Machine-learning estimates, not calculations

I4/mcm Zr2Si(001) on C2/m CuNbO3(110) | surrogate r²SCAN+rVV10 (remark: this method failed a lab check: work of separation) | work of interfacial separation: 3.2 J/m^2
Ge(111) [Fd-3m] with a CdBr$_2$(0001) [P6$_3$mc] [4H polytype] overlayer | surrogate r²SCAN+rVV10 | work of interfacial separation: 0.4 J/m^2
AuZn(110) [Pm-3m] with a ZrSi(001) [Cmcm] overlayer | surrogate r²SCAN+rVV10 | work of interfacial separation: 2.6 J/m^2
LaFeO$_3$(100) [Pnma] with a LaZn(100) [Pm-3m] overlayer | surrogate r²SCAN+rVV10 (remark: this method failed a lab check: work of separation) | work of interfacial separation: 2.2 J/m^2
Ba$_3$As$_2$O$_8$(0001) [R-3m] with a K$_2$SO$_4$(100) [Pnma] overlayer | surrogate r²SCAN+rVV10 | work of interfacial separation: 0.7 J/m^2
Sr(10-11) [P6$_3$/mmc] with a Ti$_2$O(01-11) [P-3m1] overlayer | surrogate r²SCAN+rVV10 | work of interfacial separation: 1.3 J/m^2
Fm-3m TiC(100) on Fdd2 Y3Ge5(001) | surrogate r²SCAN+rVV10 | work of interfacial separation: 1.5 J/m^2
Ar(100) [Fm-3m] with a Mg$_3$Sb$_2$(10-11) [P-3m1] overlayer | surrogate r²SCAN+rVV10 | work of interfacial separation: 0.1 J/m^2
LuIr$_2$(111) [Fd-3m] with a LaMg$_3$(111) [Fm-3m] overlayer | surrogate r²SCAN+rVV10 | work of interfacial separation: 4 J/m^2
AgBr(100) [Fm-3m] with a TmMg(100) [Pm-3m] overlayer | surrogate r²SCAN+rVV10 (remark: this method failed a lab check: work of separation) | work of interfacial separation: 2.2 J/m^2
W$_2$C(010) [Pbcn] with a Ti$_2$O(10-10) [P-3m1] overlayer | surrogate r²SCAN+rVV10 | work of interfacial separation: 5.5 J/m^2
Ba$_2$ZnO$_3$(010) [C2/c] with a HfH$_2$(101) [I4/mmm] overlayer | surrogate r²SCAN+rVV10 (remark: this method failed a lab check: work of separation) | work of interfacial separation: 0.4 J/m^2
P4/nmm ZrSiSe(001) on Fd-3m LaNi2(100) | surrogate r²SCAN+rVV10 | work of interfacial separation: 1.4 J/m^2
Mg$_2$Sn(110) [Fm-3m] with a Nb$_3$B$_4$(001) [Immm] overlayer | surrogate r²SCAN+rVV10 (remark: this method failed a lab check: work of separation) | work of interfacial separation: 2.4 J/m^2
AgYTe$_2$(001) [P-42$_1$m] with a BaTiF$_6$(10-10) [R-3m] overlayer | surrogate r²SCAN+rVV10 | work of interfacial separation: 0.6 J/m^2
Fm-3m Co2FeAl(111) on P63/mcm Zr5Si3(0001) | surrogate r²SCAN+rVV10 | work of interfacial separation: 4.2 J/m^2
P63/mcm Hf5Si3(10-10) on Cmc21 Bi2SiO5(110) | surrogate r²SCAN+rVV10 (remark: this method failed a lab check: work of separation) | work of interfacial separation: 3.4 J/m^2
Ru(0001) on V$_2$C(111) (ζ-Fe2N structure) | surrogate r²SCAN+rVV10 (remark: this method has passed no lab check, and failed one on pairs that react) | work of separation (WoS): 4.4 J/m^2
Cu$_2$O(111) [Pn-3m] with a Ba$_4$Ta$_2$O$_9$(0001) [P6$_3$/m] overlayer | surrogate r²SCAN+rVV10 | work of interfacial separation: 0.7 J/m^2
Ir(001) on LaGaO$_3$(100) (orthorhombic perovskite structure) | surrogate r²SCAN+rVV10 (remark: this method failed a lab check: a work of adhesion's change between two substrates) | work of separation (WoS): 2 J/m^2
Co$_2$FeAl(110) [Fm-3m] with a PtGe(101) [Pnma] overlayer | surrogate r²SCAN+rVV10 | work of interfacial separation: 3.2 J/m^2
CuPd(110) on W-terminated W$_2$B(001) (CuAl2 structure) | surrogate r²SCAN+rVV10 (remark: this method has passed no lab check, and failed one on pairs that react) | work of separation (WoS): 4.9 J/m^2
Pmmn Cu3Al(100) on P63/mmc Pt2B(10-10) | surrogate r²SCAN+rVV10 | work of interfacial separation: 3.3 J/m^2
CaWO$_4$(001) [I4$_1$/a] with a TaC(100) [Fm-3m] overlayer | surrogate r²SCAN+rVV10 (remark: this method failed a lab check: work of separation) | work of interfacial separation: 1.3 J/m^2
AlNbO$_4$(001) [C2/m] with a Pd$_{20}$Te$_7$(01-12) [R-3] overlayer | surrogate r²SCAN+rVV10 (remark: this method failed a lab check: work of separation) | work of interfacial separation: 0.6 J/m^2
HfIr$_3$(100) [Pm-3m] with a Ni(111) [Fm-3m] overlayer | surrogate r²SCAN+rVV10 | work of interfacial separation: 5.1 J/m^2
Ba(110) on MoO$_2$(100) (tugarinovite structure) | surrogate r²SCAN+rVV10 (remark: this method has passed no lab check, and failed one on pairs that react) | work of separation (WoS): 1.9 J/m^2
TiO$_2$(101) [I4$_1$/amd] with an IrGe$_4$(0001) [P3$_1$21] overlayer | surrogate r²SCAN+rVV10 (remark: this method failed a lab check: work of separation) | work of interfacial separation: 0.8 J/m^2
P63/mmc Tc(10-10) on Pm-3m TaIr3(110) | surrogate r²SCAN+rVV10 | work of interfacial separation: 5 J/m^2
Fm-3m Pt(100) on R32 Ni3Se2(10-11) | surrogate r²SCAN+rVV10 | work of interfacial separation: 2.5 J/m^2
Zr$_2$Se(110) [Pnnm] with a Be(10-10) [P6$_3$/mmc] overlayer | surrogate r²SCAN+rVV10 | work of interfacial separation: 3.3 J/m^2
BaTiO$_3$(110) [P4mm] with an YGa$_2$(0001) [P6/mmm] overlayer | surrogate r²SCAN+rVV10 (remark: this method failed a lab check: work of separation) | work of interfacial separation: 2 J/m^2